CaTiO3 (100)/CaO (100) stack
functional: ML-r2SCAN+rVV10
remark: this method failed a lab check
interfacial work of separation: 0.7 J/m^2

LiCaAsF6 (space group P6_3mc, No. 186), at 300 kelvin
functional: ML-r²SCAN
isotopically pure κph: 1.5 W/(m·K)

barium sulphite (BaSO3) (space group P2_1/m, No. 11), (011) surface, from the bulk band edges
functional: ML-r²SCAN
VBM depth below vacuum: 5.7 eV

LiAlAs4 (space group F222, No. 22), As_Al defect
functional: ML-r2SCAN+rVV10 with HSE06 band edges
remark: further charges may be stable
(+/0) charge transition level above the VBM: 0.7 eV

Ni2Al (space group Pnma, No. 62), Ni/Al site exchange, charge: 0
functional: ML-r²SCAN
formation energy of a pair of neighbouring anti-site defects: 1.4 eV

Ca5Si2N6 (space group C2/m, No. 12), C_N defect
functional: ML-r2SCAN with HSE06 band edges
remark: further charges may be stable
acceptor ionization energy (0/-): 1.4 eV

junction between InGaAs (In content 75%) and Zn0.625Cd0.375S0.5625Se0.4375 on In0.25Al0.75As(001)
functional: ML-HSE06 + SOC
remark: this method failed a lab check
VBM of In0.75Ga0.25As relative to Zn0.625Cd0.375S0.5625Se0.4375: 1.2 eV

Ga2GeO5 (space group Cmcm, No. 63), F_O defect, defect formation energy minimized over growth conditions
functional: ML-r2SCAN with HSE06 band edges
remark: further charges may be stable
formation energy (EF = Eg/2): -0.7 eV

BaOs2O6 (space group P-31m, No. 162)
functional: ML-HSE06, on the structure from r2SCAN+U
optical dielectric constant: 5.3

K4Na12In4GeTe12 (space group I23)
functional: ML-r2SCAN+rVV10
predicted band gap: 1.6 eV

MnSe (100)/hexagonal BN (0001) interface
functional: ML-r2SCAN+rVV10 with HSE06 band edges
VBM of MnSe relative to BN: 2.1 eV

Mg3Cr3Si6Ni2MoO24 (space group Cm)
functional: ML-r2SCAN+U
predicted band gap: 1.7 eV